ML-r2SCAN+U gives MnSn(BiO3)2 in R-3 (at 300 K) a phononic thermal diffusivity of 0.80 mm²/s.
ML-r2SCAN predicts that FeSn₄P₄ in P1 (300 K) has a phononic thermal diffusivity of 8.3 mm²/s.
ML-r2SCAN+rVV10 gives C13H16S5 in P21 (at 300 K) a phononic thermal diffusivity of 0.62 mm²/s.
ML-r2SCAN+rVV10 predicts that MgHgZn2Te4 in I-42m (at 300 K) has a phononic thermal diffusivity of 1.86 mm²/s.
ML-r2SCAN+rVV10 predicts that Ba₄Ga₂Se₂S₅ in P4/mbm (300 K) has a phononic thermal diffusivity of 1.21 mm²/s.
ML-r2SCAN+rVV10 predicts that Mg₅Tl₂Si₅As₈ in P2₁ (300 K) has a phononic thermal diffusivity of 0.85 mm²/s.
ML-r2SCAN gives Mg2HfO4 in Fd-3m (at 300 K) a phononic thermal diffusivity of 7.5 mm²/s.
ML-r2SCAN predicts that CdBeS₂ in R3m (300 K) has a phononic thermal diffusivity of 6.1 mm²/s.
ML-r2SCAN predicts that Zn3InGa9Ge3As12P4 in C2 (at 300 K) has a phononic thermal diffusivity of 11.0 mm²/s.
ML-r2SCAN gives Cs₃Rb₆CaGa₂As₅ in C2 (300 K) a phononic thermal diffusivity of 0.358 mm²/s.
ML-r2SCAN predicts that CuNaH₆ in P1̄ (300 K) has a phononic thermal diffusivity of 0.97 mm²/s.
ML-r2SCAN predicts that monoclinic terbium niobate (300 K) has a phononic thermal diffusivity of 1.87 mm²/s.
ML-r2SCAN predicts that Ag₂InGaSe₄ in I4̄ (300 K) has a phononic thermal diffusivity of 0.352 mm²/s.
ML-r2SCAN gives SiPN₃ in P2₁ (300 K) a phononic thermal diffusivity of 50 mm²/s.
ML-r2SCAN gives Li₇SbO₆ in R3 (300 K) a phononic thermal diffusivity of 1.43 mm²/s.
ML-r2SCAN+rVV10 predicts that Na₂SnP₂S₆ in P1̄ (300 K) has a phononic thermal diffusivity of 0.42 mm²/s.
ML-r2SCAN+U predicts that Gd2FeRuO7 in Imma (at 300 K) has a phononic thermal diffusivity of 1.09 mm²/s.
ML-r2SCAN+rVV10 gives MoSe3 in P21/m (at 300 K) a phononic thermal diffusivity of 2.78 mm²/s.
ML-r2SCAN+U predicts that SrUF₆ in Fm3̄m (300 K) has a phononic thermal diffusivity of 1.40 mm²/s.
ML-r2SCAN gives BaSr2Ca3O6 in P3m1 (at 300 K) a phononic thermal diffusivity of 1.52 mm²/s.
ML-r2SCAN+rVV10 predicts that MgNdAgSe₃ in P2₁/m (300 K) has a phononic thermal diffusivity of 0.69 mm²/s.
ML-r2SCAN+rVV10 gives AlTlSe2 in R3m (at 300 K) a phononic thermal diffusivity of 0.70 mm²/s.
ML-r2SCAN+rVV10 gives Ba₄In₂Te₂S₅ in P4/mbm (300 K) a phononic thermal diffusivity of 1.16 mm²/s.
ML-r2SCAN gives CaLa₂O₄ in Pnma (300 K) a phononic thermal diffusivity of 0.80 mm²/s.